Estimates for ideal, clean interfaces

ML-predicted r²SCAN+rVV10 run on Pm-3m TbZn(110) on P-62m Pd2Ge(10-10) finished: ideal work of separation (W_sep) = 3.04 J m⁻²
ML-predicted r²SCAN+rVV10 run on Gd₂BiO₂ (001) on top of TaB (111) finished: ideal work of separation (W_sep) = 2.71 J m⁻²
ML-predicted r²SCAN+rVV10 run on BaNb₄O₆ (001) on top of MoN (101̄0) finished: ideal work of separation (W_sep) = 2.06 J m⁻²
ML-predicted r²SCAN+rVV10 run on Fm-3m Al(100) on Pm-3m TiTc(100) finished: ideal work of separation (W_sep) = 4.91 J m⁻²
ML-predicted r²SCAN+rVV10 run on I4/mmm NbGa3(001) on P4/mmm FePt(001) finished: ideal work of separation (W_sep) = 5.16 J m⁻²
ML-predicted r²SCAN+rVV10 run on Pd (110) on top of Cu₂CdGeSe₄ (001) (remark: this method failed a lab check: work of separation) finished: ideal work of separation (W_sep) = 1.58 J m⁻²
ML-predicted r²SCAN+rVV10 run on Ba₃In₂O₆ (001) on top of ZrCoBi (110) finished: ideal work of separation (W_sep) = 1.62 J m⁻²
ML-predicted r²SCAN+rVV10 run on LiBr (100) on top of Cu₂ZnGeSe₄ (101) finished: ideal work of separation (W_sep) = 0.21 J m⁻²
ML-predicted r²SCAN+rVV10 run on DyH₂ (110) on top of HfW₂ (111) finished: ideal work of separation (W_sep) = 2.85 J m⁻²
ML-predicted r²SCAN+rVV10 run on Ga₄GeO₈ (001) on top of MgH₂ (100) finished: ideal work of separation (W_sep) = 1.48 J m⁻²
ML-predicted r²SCAN+rVV10 run on LuMg (100) on top of 4H SiC (112̄0) (remark: this method failed a lab check: work of separation) finished: ideal work of separation (W_sep) = 3.56 J m⁻²
ML-predicted r²SCAN+rVV10 run on P63/mmc Ti2GaN(0001) on P4/mmm TiAlN2(001) [rock salt (100)] finished: ideal work of separation (W_sep) = 3.2 J m⁻²
ML-predicted r²SCAN+rVV10 run on Bi (011̄2) on top of SnSe (100) (Pnma) (remark: this method failed a lab check: work of separation) finished: ideal work of separation (W_sep) = 0.37 J m⁻²
ML-predicted r²SCAN+rVV10 run on CoAsS (010) on top of BaSb₂O₆ (101̄2) finished: ideal work of separation (W_sep) = 0.96 J m⁻²
ML-predicted r²SCAN+rVV10 run on RbGeI₃ (100) on top of YCuO₂ (112̄2) finished: ideal work of separation (W_sep) = 0.87 J m⁻²
ML-predicted r²SCAN+rVV10 run on Fe (110) coating on WO₂ (111) (remark: this method has passed no lab check, and failed one on pairs that react) finished: separation work = 2.58 J m⁻²
ML-predicted r²SCAN+rVV10 run on NiSb (0001) on top of HfSi (001) finished: ideal work of separation (W_sep) = 4.17 J m⁻²
ML-predicted r²SCAN+rVV10 run on ZrTe (112̄0) on top of LaAsTe (001) (remark: this method failed a lab check: work of separation) finished: ideal work of separation (W_sep) = 0.89 J m⁻²
ML-predicted r²SCAN+rVV10 run on Cu₂CdSnS₄ (001) on top of TbN (100) finished: ideal work of separation (W_sep) = 1.04 J m⁻²
ML-predicted r²SCAN+rVV10 run on C2/c ZrMo2O8(20-1) on P-3m1 HfSe2(0001) finished: ideal work of separation (W_sep) = 0.2 J m⁻²
ML-predicted r²SCAN+rVV10 run on R-3c Ni3C(10-14) on Immm V3B4(001) finished: ideal work of separation (W_sep) = 5.26 J m⁻²
ML-predicted r²SCAN+rVV10 run on Ag (110) on top of Co₂Si (001) finished: ideal work of separation (W_sep) = 2.33 J m⁻²
ML-predicted r²SCAN+rVV10 run on Sr(111) on SrHfO3(001) (orthorhombic perovskite structure) (remark: this method failed a lab check: a work of adhesion's change between two substrates) finished: separation work = 0.92 J m⁻²
ML-predicted r²SCAN+rVV10 run on Bi₂O₂Se (103) on top of RbGeI₃ (110) finished: ideal work of separation (W_sep) = 0.23 J m⁻²